Crystal	Symmetry	System	Theory	Remark	Result
TcNiSi2	P2_1, monoclinic	-	ML-DFT (r2SCAN)	-	optical reflectivity R at 550 nm 46 %
AlNbZn4	F-43m, cubic	-	ML-DFT (r2SCAN)	-	bulk modulus of elasticity 133 GPa
Li10Mg2Nb4O17	Pm, monoclinic	-	ML-hybrid DFT (HSE06)	-	estimated band gap including spin-orbit coupling 4.8 eV
Ru3Cu2Bi	P-3m1, trigonal	-	ML-DFT (r2SCAN)	-	lowest plasmon frequency 17 eV
K3Ba2CrAg6P3S16	I-42m	Li on K's site	ML-r2SCAN+rVV10 with HSE06 band edges	further charges may be stable	trap depth Ec − Et (0/−1) 0.2 eV
Nd3Ag3Sb4	I-43d	-	ML-r2SCAN+rVV10	-	ΘD from the first moment of the phonon DOS 203 K
Sc4NiO12	Im-3m, cubic	-	ML-DFT (r2SCAN)	-	mean acoustic wave velocity 4.8 km s⁻¹
Na2CdGeS4	I-4, tetragonal	substitutional manganese impurity at the germanium site	ML-DD-RSH-CAM	further charges may be stable	trap depth Ec − Et (+1/0) 2.9 eV